InₓGa₁₋ₓSb (x = 0.3125)/ZnTe heterojunction grown on Al₀.₈₁₂₅Ga₀.₁₈₇₅Sb(001) by ML-HSE06 + SOC (remark: this method failed a lab check) -> VBO (In₀.₃₁₂₅Ga₀.₆₈₇₅Sb relative to ZnTe) 0.8 eV
GaAs₁₋ₓPₓ (x = 0.25)/In₀.₁₂₅Al₀.₂₅Ga₀.₆₂₅As heterojunction grown on GaAs(001) by ML-HSE06 + SOC (remark: this method failed a lab check) -> VBO (GaAs₀.₇₅P₀.₂₅ relative to In₀.₁₂₅Al₀.₂₅Ga₀.₆₂₅As) 0.0 eV
In0.4375Ga0.5625As0.875P0.125/Si0.71875Ge0.28125 on Si0.5Ge0.5(110) by ML-HSE06 + SOC (remark: this method failed a lab check) -> VBO (In₀.₄₃₇₅Ga₀.₅₆₂₅As₀.₈₇₅P₀.₁₂₅ relative to Si₀.₇₁₈₇₅Ge₀.₂₈₁₂₅) 0.3 eV
MgS/AlP heterojunction grown on AlP(001) by ML-HSE06 + SOC (remark: this method failed a lab check) -> VBO (MgS relative to AlP) -1.6 eV
Hg0.375Mg0.625S/Al0.9375Ga0.0625As on GaAs(001) by ML-HSE06 + SOC (remark: this method failed a lab check) -> VBO (Hg₀.₃₇₅Mg₀.₆₂₅S relative to Al₀.₉₃₇₅Ga₀.₀₆₂₅As) -1.1 eV
In₀.₈₁₂₅Ga₀.₁₈₇₅As₀.₆₈₇₅P₀.₃₁₂₅/InₓAl₁₋ₓP (x = 0.875) heterojunction grown on InP(001) by ML-HSE06 + SOC (remark: this method failed a lab check) -> VBO (In₀.₈₁₂₅Ga₀.₁₈₇₅As₀.₆₈₇₅P₀.₃₁₂₅ relative to In₀.₈₇₅Al₀.₁₂₅P) 0.4 eV
Ge₁₋ₓSnₓ (x = 0.125)/Si₁₋ₓGeₓ (x = 0.78125) heterojunction grown on Ge(110) by ML-HSE06 + SOC (remark: this method failed a lab check) -> VBO (Ge₀.₈₇₅Sn₀.₁₂₅ relative to Si₀.₂₁₈₇₅Ge₀.₇₈₁₂₅) 0.4 eV
In₀.₉₃₇₅Ga₀.₀₆₂₅As₀.₇₅Sb₀.₂₅/InₓAl₁₋ₓAs (x = 0.5) heterojunction grown on In₀.₈₇₅Al₀.₁₂₅As(001) by ML-HSE06 + SOC (remark: this method failed a lab check) -> VBO (In₀.₉₃₇₅Ga₀.₀₆₂₅As₀.₇₅Sb₀.₂₅ relative to In₀.₅Al₀.₅As) 0.5 eV
Si₁₋ₓGeₓ (x = 0.90625)/GaAs₁₋ₓPₓ (x = 0.0625) heterojunction grown on GaAs(110) by ML-HSE06 + SOC (remark: this method failed a lab check) -> VBO (Si₀.₀₉₃₇₅Ge₀.₉₀₆₂₅ relative to GaAs₀.₉₃₇₅P₀.₀₆₂₅) 0.6 eV
AlₓGa₁₋ₓSb (x = 0.125)/AlₓGa₁₋ₓSb (x = 0.4375) heterojunction grown on GaSb(001) by ML-HSE06 + SOC (remark: this method failed a lab check) -> VBO (Al₀.₁₂₅Ga₀.₈₇₅Sb relative to Al₀.₄₃₇₅Ga₀.₅₆₂₅Sb) 0.1 eV
In₀.₅Al₀.₁₈₇₅Ga₀.₃₁₂₅As/HgₓZn₁₋ₓSe (x = 0.375) heterojunction grown on InP(001) by ML-HSE06 + SOC (remark: this method failed a lab check) -> VBO (In₀.₅Al₀.₁₈₇₅Ga₀.₃₁₂₅As relative to Hg₀.₃₇₅Zn₀.₆₂₅Se) 0.4 eV
In₀.₁₈₇₅Al₀.₈₁₂₅As₀.₁₂₅P₀.₈₇₅/GaAs heterojunction grown on InP(001) by ML-HSE06 + SOC (remark: this method failed a lab check) -> VBO (In₀.₁₈₇₅Al₀.₈₁₂₅As₀.₁₂₅P₀.₈₇₅ relative to GaAs) -0.7 eV
ZnₓCd₁₋ₓTe (x = 0.1875)/CdₓMg₁₋ₓTe (x = 0.6875) heterojunction grown on CdTe(001) by ML-HSE06 + SOC (remark: this method failed a lab check) -> VBO (Zn₀.₁₈₇₅Cd₀.₈₁₂₅Te relative to Cd₀.₆₈₇₅Mg₀.₃₁₂₅Te) 0.2 eV
Al0.0625Ga0.9375As0.9375Sb0.0625/InP on Ge(110) by ML-HSE06 + SOC (remark: this method failed a lab check) -> VBO (Al₀.₀₆₂₅Ga₀.₉₃₇₅As₀.₉₃₇₅Sb₀.₀₆₂₅ relative to InP) 0.3 eV
MgTe/AlAs₁₋ₓSbₓ (x = 0.75) heterojunction grown on GaSb(110) by ML-HSE06 + SOC (remark: this method failed a lab check) -> VBO (MgTe relative to AlAs₀.₂₅Sb₀.₇₅) -1.1 eV
InP0.6875Sb0.3125/GaAs0.8125Sb0.1875 on In0.75Al0.25As(001) by ML-HSE06 + SOC (remark: this method failed a lab check) -> VBO (InP₀.₆₈₇₅Sb₀.₃₁₂₅ relative to GaAs₀.₈₁₂₅Sb₀.₁₈₇₅) -0.1 eV
Cd₀.₉₃₇₅Mg₀.₀₆₂₅S₀.₅₆₂₅Te₀.₄₃₇₅/In₀.₅Ga₀.₅As₀.₅Sb₀.₅ heterojunction grown on InAs(001) by ML-HSE06 + SOC (remark: this method failed a lab check) -> VBO (Cd₀.₉₃₇₅Mg₀.₀₆₂₅S₀.₅₆₂₅Te₀.₄₃₇₅ relative to In₀.₅Ga₀.₅As₀.₅Sb₀.₅) -0.9 eV
Si₁₋ₓSnₓ (x = 0.03125)/GaAs₁₋ₓPₓ (x = 0.0625) heterojunction grown on Al₀.₀₆₂₅Ga₀.₉₃₇₅As₀.₄₃₇₅P₀.₅₆₂₅(001) by ML-HSE06 + SOC (remark: this method failed a lab check) -> VBO (Si₀.₉₆₈₇₅Sn₀.₀₃₁₂₅ relative to GaAs₀.₉₃₇₅P₀.₀₆₂₅) -0.2 eV
MgS₁₋ₓSeₓ (x = 0.4375)/HgₓMg₁₋ₓS (x = 0.0625) heterojunction grown on ZnSe(110) by ML-HSE06 + SOC (remark: this method failed a lab check) -> VBO (MgS₀.₅₆₂₅Se₀.₄₃₇₅ relative to Hg₀.₀₆₂₅Mg₀.₉₃₇₅S) 0.3 eV
InₓAl₁₋ₓAs (x = 0.5)/MgSe heterojunction grown on InP(001) by ML-HSE06 + SOC (remark: this method failed a lab check) -> VBO (In₀.₅Al₀.₅As relative to MgSe) 1.7 eV
AlAs₁₋ₓPₓ (x = 0.25)/ZnSe₁₋ₓTeₓ (x = 0.1875) heterojunction grown on Si₀.₈₇₅Ge₀.₁₂₅(110) by ML-HSE06 + SOC (remark: this method failed a lab check) -> VBO (AlAs₀.₇₅P₀.₂₅ relative to ZnSe₀.₈₁₂₅Te₀.₁₈₇₅) 0.0 eV
In₀.₂₅Ga₀.₇₅As₀.₃₁₂₅Sb₀.₆₈₇₅/GaAs₁₋ₓSbₓ (x = 0.6875) heterojunction grown on InP(110) by ML-HSE06 + SOC (remark: this method failed a lab check) -> VBO (In₀.₂₅Ga₀.₇₅As₀.₃₁₂₅Sb₀.₆₈₇₅ relative to GaAs₀.₃₁₂₅Sb₀.₆₈₇₅) 0.1 eV
In0.5625Ga0.4375As/Hg0.0625Cd0.3125Mg0.625S on InP(001) by ML-HSE06 + SOC (remark: this method failed a lab check) -> VBO (In₀.₅₆₂₅Ga₀.₄₃₇₅As relative to Hg₀.₀₆₂₅Cd₀.₃₁₂₅Mg₀.₆₂₅S) 1.7 eV
InₓAl₁₋ₓAs (x = 0.125)/MgS₁₋ₓSeₓ (x = 0.4375) heterojunction grown on GaAs(110) by ML-HSE06 + SOC (remark: this method failed a lab check) -> VBO (In₀.₁₂₅Al₀.₈₇₅As relative to MgS₀.₅₆₂₅Se₀.₄₃₇₅) 1.9 eV
InAs0.8125P0.1875/AlAs0.5Sb0.5 on InP(001) by ML-HSE06 + SOC (remark: this method failed a lab check) -> VBO (InAs₀.₈₁₂₅P₀.₁₈₇₅ relative to AlAs₀.₅Sb₀.₅) 0.1 eV
AlAs/In₀.₅Al₀.₅As₀.₀₆₂₅P₀.₉₃₇₅ heterojunction grown on GaAs(001) by ML-HSE06 + SOC (remark: this method failed a lab check) -> VBO (AlAs relative to In₀.₅Al₀.₅As₀.₀₆₂₅P₀.₉₃₇₅) 0.2 eV
ZnₓCd₁₋ₓSe (x = 0.375)/In₀.₃₁₂₅Al₀.₁₂₅Ga₀.₅₆₂₅As heterojunction grown on InP(110) by ML-HSE06 + SOC (remark: this method failed a lab check) -> VBO (Zn₀.₃₇₅Cd₀.₆₂₅Se relative to In₀.₃₁₂₅Al₀.₁₂₅Ga₀.₅₆₂₅As) -0.8 eV
ZnₓCd₁₋ₓSe (x = 0.375)/InAs₁₋ₓPₓ (x = 0.5625) heterojunction grown on GaSb(110) by ML-HSE06 + SOC (remark: this method failed a lab check) -> VBO (Zn₀.₃₇₅Cd₀.₆₂₅Se relative to InAs₀.₄₃₇₅P₀.₅₆₂₅) -0.6 eV
GaAs/Si₁₋ₓGeₓ (x = 0.875) heterojunction grown on Si₀.₇₅Ge₀.₂₅(001) by ML-HSE06 + SOC (remark: this method failed a lab check) -> VBO (GaAs relative to Si₀.₁₂₅Ge₀.₈₇₅) -0.4 eV
GaAs/In0.1875Al0.8125As0.5625P0.4375 on GaAs(001) by ML-HSE06 + SOC (remark: this method failed a lab check) -> VBO (GaAs relative to In₀.₁₈₇₅Al₀.₈₁₂₅As₀.₅₆₂₅P₀.₄₃₇₅) 0.6 eV
InₓGa₁₋ₓAs (x = 0.4375)/In₀.₃₇₅Al₀.₃₇₅Ga₀.₂₅As heterojunction grown on InP(001) by ML-HSE06 + SOC (remark: this method failed a lab check) -> VBO (In₀.₄₃₇₅Ga₀.₅₆₂₅As relative to In₀.₃₇₅Al₀.₃₇₅Ga₀.₂₅As) 0.2 eV
Ge/ZnₓCd₁₋ₓS (x = 0.625) heterojunction grown on Si₀.₀₃₁₂₅Ge₀.₉₆₈₇₅(001) by ML-HSE06 + SOC (remark: this method failed a lab check) -> VBO (Ge relative to Zn₀.₆₂₅Cd₀.₃₇₅S) 1.9 eV